Surrogate-model predictions

Fm-3m InTe(111) on Pnma BaI2(001); ML-r2SCAN+rVV10 (remark: this method failed a lab check: work of separation); work of separation: 0.3 J m⁻²
orthorhombic Nb$_{3}$B$_{4}$(001)/monoclinic TaS$_{3}$(10$\bar{1}$); ML-r2SCAN+rVV10; work of separation: 2.6 J m⁻²
hexagonal Y$_{5}$Ge$_{3}$(0001)/cubic ZnTe(111)B; ML-r2SCAN+rVV10 (remark: this method failed a lab check: work of separation); work of separation: 1.6 J m⁻²
tetragonal SrGa$_{4}$(112)/body-centered cubic Na(100); ML-r2SCAN+rVV10; work of separation: 0.8 J m⁻²